Estimates for ideal, clean interfaces

Formula & Functional & Remark & Work of separation [J/m^2] \\
\hline
hexagonal NdGa$_2$ (10$\bar{1}$1) on α-BaCu$_2$Se$_2$ (100) & estimated r2SCAN+rVV10 & this method failed a lab check: work of separation & 2.1 \\
monoclinic Pt$_6$Si$_5$ (001) on zircon-type ThSiO$_4$ (100) & estimated r2SCAN+rVV10 & this method failed a lab check: work of separation & 1.52 \\
P63/mmc BaNiO3(10-10) on P42/mnm NiF2(101) & estimated r2SCAN+rVV10 & - & 0.69 \\
β-Co (111) on body-centered cubic V (111) & estimated r2SCAN+rVV10 & - & 4.74 \\